Surrogate-model predictions

Within ML-estimated r2SCAN+rVV10, tetragonal BiOF (001) with a rock-salt KF (100) overlayer is found to have an ideal work of separation of 0.52 J m-2.
tetragonal TaP (103) with an α-W (100) overlayer was studied in ML-estimated r2SCAN+rVV10, where its ideal work of separation equals 4.42 J m-2.
Cmcm NbB(010) on I41/a SrMoO4(101) was studied in ML-estimated r2SCAN+rVV10 (remark: this method failed a lab check: work of separation), where its ideal work of separation equals 1.49 J m-2.
hexagonal Ta₂GaC (0001) with a rhombohedral MoB₂ (10-14) overlayer was studied in ML-estimated r2SCAN+rVV10, where its ideal work of separation equals 5.14 J m-2.
Cmcm YGe3(010) on P-3m1 CaCd2As2(10-11) was studied in ML-estimated r2SCAN+rVV10 (remark: this method failed a lab check: work of separation), where its ideal work of separation equals 1.13 J m-2.
orthorhombic TiGe₂ (001) with a tetragonal Ni₃P (110) overlayer was studied in ML-estimated r2SCAN+rVV10, where its ideal work of separation equals 2.71 J m-2.
Within ML-estimated r2SCAN+rVV10, Im-3m Li(110) on Fm-3m DyH2(111) is found to have an ideal work of separation of 0.97 J m-2.
monoclinic ScTaO₄ (110) with a B2 ErMg (110) overlayer was studied in ML-estimated r2SCAN+rVV10 (remark: this method failed a lab check: work of separation), where its ideal work of separation equals 2 J m-2.
TiAl (101)/WB (112) was studied in ML-estimated r2SCAN+rVV10 (remark: this method has passed no lab check, and failed one on pairs that react), where its ideal work of separation equals 4.24 J m-2.
Fm-3m YP(100) on F-43m AlP(110) was studied in ML-estimated r2SCAN+rVV10 (remark: this method failed a lab check: work of separation), where its ideal work of separation equals 0.69 J m-2.
orthorhombic Ru₅Si₃ (110) with an orthorhombic SrNbO₃ (100) overlayer was studied in ML-estimated r2SCAN+rVV10, where its ideal work of separation equals 3.09 J m-2.
cubic YSe (100) with an orthorhombic FeAl₃Si₂ (001) overlayer was studied in ML-estimated r2SCAN+rVV10, where its ideal work of separation equals 1.81 J m-2.
hexagonal InN (11-20) with a cubic LiZn (110) overlayer was studied in ML-estimated r2SCAN+rVV10 (remark: this method failed a lab check: work of separation), where its ideal work of separation equals 1.87 J m-2.
cubic FeSi (100) with a monoclinic As₂Te₃ (201) overlayer was studied in ML-estimated r2SCAN+rVV10, where its ideal work of separation equals 1.67 J m-2.
Within ML-estimated r2SCAN+rVV10, cubic Fe₄N (110) with a cubic VH₂ (111) overlayer is found to have an ideal work of separation of 3.09 J m-2.
Within ML-estimated r2SCAN+rVV10, Pm-3m FeNi3(110) on R-3c Al2O3(01-12) (remark: this method failed a lab check: work of separation) is found to have an ideal work of separation of 1.71 J m-2.
C2/m TaSb2(10-1) on Cmcm SrSn(010) was studied in ML-estimated r2SCAN+rVV10, where its ideal work of separation equals 0.96 J m-2.
Within ML-estimated r2SCAN+rVV10, CuPd (110)/TiAl-ended Ti₃AlN (111) (remark: this method has passed no lab check, and failed one on pairs that react) is found to have an ideal work of separation of 4.42 J m-2.
Within ML-estimated r2SCAN+rVV10, Cmcm FeAl6(001) on Pnma GeSe(100) (remark: this method failed a lab check: work of separation) is found to have an ideal work of separation of 1.37 J m-2.
Within ML-estimated r2SCAN+rVV10, monoclinic Al₂O₃ (100) with a monoclinic CoGe (001) overlayer (remark: this method failed a lab check: work of separation) is found to have an ideal work of separation of 1.03 J m-2.
Within ML-estimated r2SCAN+rVV10, P4/mmm NbRu(101) on Pm-3n Mo3Si(100) is found to have an ideal work of separation of 4.5 J m-2.
Within ML-estimated r2SCAN+rVV10, Im-3m Ta(110) on I4/mmm Rb2CaH4(001) (remark: this method failed a lab check: work of separation) is found to have an ideal work of separation of 0.55 J m-2.
Within ML-estimated r2SCAN+rVV10, cubic Ge (111) with an orthorhombic Li₂PdO₂ (011) overlayer is found to have an ideal work of separation of 0.58 J m-2.
monoclinic TaSe₃ (001) with a cubic Ta₃Al₂C (110) overlayer was studied in ML-estimated r2SCAN+rVV10, where its ideal work of separation equals 2.21 J m-2.
Within ML-estimated r2SCAN+rVV10, Al (111)/Pd-ended PdCoO₂ (0001) (remark: this method has passed no lab check, and failed one on pairs that react) is found to have an ideal work of separation of 5.27 J m-2.
Within ML-estimated r2SCAN+rVV10, CdSb-type ZnAs (001) with a cubic Fe (100) overlayer (remark: this method failed a lab check: work of separation) is found to have an ideal work of separation of 2.35 J m-2.
Pm-3n Nb3Au(110) on C2/c BiO2(100) was studied in ML-estimated r2SCAN+rVV10 (remark: this method failed a lab check: work of separation), where its ideal work of separation equals 4.02 J m-2.
Fm-3m HoS(100) on Fm-3m VH2(111) was studied in ML-estimated r2SCAN+rVV10, where its ideal work of separation equals 1.31 J m-2.
Within ML-estimated r2SCAN+rVV10, hexagonal C (0001) with a tetragonal Fe₂B (001) overlayer is found to have an ideal work of separation of 1.01 J m-2.
Within ML-estimated r2SCAN+rVV10, Sc(0001) on TaN(001) (rock salt structure) (remark: this method has passed no lab check, and failed one on pairs that react) is found to have an ideal work of separation of 3.17 J m-2.
C2/m Pt3Si(10-1) on Pnma CaSnO3(001) was studied in ML-estimated r2SCAN+rVV10 (remark: this method failed a lab check: work of separation), where its ideal work of separation equals 1.72 J m-2.
orthorhombic SrCaSn (100) with a monoclinic HfSe₃ (001) overlayer was studied in ML-estimated r2SCAN+rVV10, where its ideal work of separation equals 1.12 J m-2.